In place of calculations or measurements, all entries below give a machine-learned model's estimate of what the named method would yield. Some random noise has been added.

Going by ML-predicted r2SCAN+rVV10, the work of separation (relaxed, with the impurity staying on whichever surface gives the lower energy) for the Cu(111)-on-NiGe(011) (MnP structure) interface carrying O at a coverage of 0.27 ML (remark: this method has passed no lab check, and failed one on pairs that react) should be about 1.81 J/m².
Within the ML-predicted HSE06 approximation, the defect-pair binding energy for one Ti atom in an interstitial position in the first coordination shell of C on the N sublattice in β-Si3N4 (remark: all defects neutral) takes the value 4.12 eV.
ML-predicted r2SCAN+rVV10 predicts the relaxed adhesion energy (work per area to split the interface, minimized over which surface keeps the impurity) for a layer of Cu3Au(111) on a substrate of IrO2(101) (rutile structure) with 8.2 H atoms per square nanometre sandwiched between them (remark: this method has passed no lab check, and failed one on pairs that react) to be about 1.7 J/m2.
For the dopant-decorated vacancy Mg2Ge2V in Si (remark: all defects neutral), we find the ML-predicted HSE06 overall binding energy to be about 4.8 eV.
